Learned estimates of DFT results for known or invented materials (not first-principles results).

When Hf3Nb3Cu9W2Se22 (space group C2, monoclinic) is calculated with ML-DFT-r2SCAN, the B0 is 29.5 GPa.

We ran ML-DFT-r2SCAN on Y2Zr6N9 (space group P-31m) and found that its B0 is 206 GPa.

When Cs2NpNb3O12 (space group R-3m, rhombohedral) is calculated with ML-DFT-r2SCAN, the B0 is 104 GPa.

We ran ML-r²SCAN+rVV10 on ordered CdTe0.25S0.75 (space group Pmn21, orthorhombic) and found that its B0 is 56 GPa.

We ran ML-DFT-r2SCAN on ZnN2 (space group C2/c) and found that its B0 is 86 GPa.

When ordered HfSc6Al1.5In1.5Ru6 (space group P2, monoclinic) is calculated with ML-DFT-r2SCAN, the B0 is 140 GPa.

We ran ML-r²SCAN+rVV10 on ThIn (space group I41md, tetragonal) and found that its B0 is 73 GPa.

We ran ML-DFT-r2SCAN on Na3MnO(O2)2 (space group P-1, triclinic) and found that its B0 is 35.7 GPa.

When Mn2CuGe (space group P4/mmm, tetragonal) is calculated with ML-DFT-r2SCAN, the B0 is 104 GPa.

We ran ML-DFT-r2SCAN on InFe3Cu4Ge5 (space group P-6m2, hexagonal) and found that its B0 is 109 GPa.

We ran ML-r²SCAN+rVV10 on La6Mn2BiSe3 (space group C2/m) and found that its B0 is 55 GPa.

We ran ML-DFT-r2SCAN on Lu2ZnFe7Ru2 (space group Pnnm, orthorhombic) and found that its B0 is 140 GPa.